Estimated by a model fitted to DFT

Within estimated HSE06 hybrid DFT, a P–Pd defect pair (P<sub>Si</sub>–Pd<sub>Si</sub>) in 4H-SiC is found to have a binding energy of the complex for neutral defects (> 0 is attractive) of 2.52 eV.